Task: estimate the ML-r2SCAN result for the (411) surface plane of tetragonal Ti8Mn (I4/mmm).
Answer: surface energy 1.97 J/m²

Q: What does ML-r²SCAN+rVV10 with HSE06 band edges give for P4mm barium titanate (100) contacted by P6_3/mmc erbium (0001) (remark: this method failed a lab check; 4f levels left out)?
A: The barrier height ΦBn is 0.05 eV.

Task: estimate the ML-HSE06 + SOC result for Ge/Al0.4375Ga0.5625As0.375P0.625 on InP(001) (remark: this method failed a lab check).
Answer: ΔEc (Al0.4375Ga0.5625As0.375P0.625 relative to Ge) 0.29 eV

Task: estimate the ML-r²SCAN+rVV10 result for R-3m PtTe (0001) on a Cc bismuth scandate (010) substrate (remark: this method failed a lab check).
Answer: work of separation 0.38 J/m²

Q: What does ML-HSE06 + SOC give for In0.9375Ga0.0625As/In0.125Al0.875Sb, (001) orientation, at the in-plane lattice constant of InP (remark: this method failed a lab check)?
A: The ΔEv (In0.9375Ga0.0625As relative to In0.125Al0.875Sb) is -0.44 eV.

Task: estimate the ML-HSE06 result for the (40-1) surface plane of monoclinic ZnSbS (C2/m) (from the bulk band edges).
Answer: E_vac − E_VBM 4.80 eV

Q: What does ML-HSE06 give for chlorine at the oxygen position in tetragonal erbium(III) phosphate (ErPO4) (I4_1/amd) (remark: further charges may be stable; 4f levels left out)?
A: The (+1/0) level relative to the valence band maximum is 4.91 eV.

Task: estimate the ML-HSE06 result for monoclinic Sr2GeSb2 (P2_1/c).
Answer: electronic contribution to the dielectric constant 11.3